Machine-learning estimates, not calculations

We ran ML-estimated r²SCAN+rVV10 on Fm-3m NaI(100) on Fm-3m KCl(100) and found that its work of separation is 0.35 J/m². When P-3m1 Ta2C(0001) on Fm-3m Cu(100) is calculated with ML-estimated r²SCAN+rVV10, the work of separation is 4.42 J/m². We ran ML-estimated r²SCAN+rVV10 on I4/mmm TiAl3(101) on Pm-3m VTc(110) and found that its work of separation is 4.07 J/m². We ran ML-estimated r²SCAN+rVV10 on PbZrO₃ (001) deposited on CsCl (100) and found that its work of separation is 0.67 J/m². We ran ML-estimated r²SCAN+rVV10 on HfH₂ (112) deposited on Ca₂SiO₄ (110) (remark: this method failed a lab check: work of separation) and found that its work of separation is 0.91 J/m². We ran ML-estimated r²SCAN+rVV10 on TiSi₂ (010) [Fddd] deposited on Re (0001) and found that its work of separation is 4.73 J/m². When VB (010) deposited on CoSi (100) is calculated with ML-estimated r²SCAN+rVV10, the work of separation is 4.9 J/m². When P6422 TaSi2(10-11) on Pm-3m HoTl(100) is calculated with ML-estimated r²SCAN+rVV10, the work of separation is 3.25 J/m².